ML-r2SCAN gives the (01-12) surface plane of rhombohedral Tl2HgAlF6 [No. 166] (from the bulk band edges) an ionisation energy of 6.00 eV.